Pd2 Si2 Tb1 (I4/mmm), (101) surface
functional: ML-r²SCAN
work function: 3.3 eV

Ca6EuLu9Bi11 (P63/mcm), (0001) surface
functional: ML-r²SCAN+rVV10
work function: 2.6 eV

ordered V5In0.4Ga0.6Sb2 (I4/mcm), (211) surface
functional: ML-r²SCAN+rVV10
work function: 4.2 eV

BaPd2Ge2 (I4/mmm), (001) surface
functional: ML-GGA-PBEsol
work function: 1.5 eV

Ru5 Ta7 (P-3m1), (0001) surface
functional: ML-r²SCAN
work function: 4.0 eV

Ga1 Pd5 Rh6 Tl3 (C2/m), (110) surface
functional: ML-r²SCAN
work function: 4.5 eV

C1 Er3 Tl1 (Pm-3m), (110) surface
functional: ML-r²SCAN
work function: 2.4 eV

Au3Rh5 (Cmmm), (111) surface
functional: ML-r²SCAN
work function: 5.0 eV

Ag20 Au21 Ge4 Ir3 (Immm), (121) surface
functional: ML-r²SCAN
work function: 4.8 eV

RhTa3S6 (P6322), (30-31) surface
functional: ML-r²SCAN+rVV10
work function: 4.7 eV

La1 N2 Sr2 (P-3m1), (0001) surface
functional: ML-r²SCAN+rVV10
work function: 3.5 eV

Ga1 Os1 (P4/nmm), (111) surface
functional: ML-r²SCAN
work function: 4.7 eV